MgAl2O4(110) covered by WC(10-10) by ML-r²SCAN+rVV10 => minimum atom–atom distance between film and substrate 1.48 Å
PtO2(110) covered by Zn(0001) by ML-r²SCAN+rVV10 => minimum atom–atom distance between film and substrate 1.94 Å
SnO2(100) covered by Cs(100) by ML-r²SCAN+rVV10 => minimum atom–atom distance between film and substrate 2.69 Å
Rb2PbCl6(100) covered by tetragonal MoO2(100) by ML-r²SCAN+rVV10 => minimum atom–atom distance between film and substrate 2.88 Å